{"compound": "Ta4Ba3O12", "space_group": "Im-3", "method": "ML-r²SCAN", "interband part of Im ε(ω) at a photon energy of 1.25 eV": 0.274}
{"compound": "BaAs2O6", "space_group": "C222", "method": "ML-r²SCAN, of the electrons alone, at long wavelengths", "birefringence Δn": 0.055}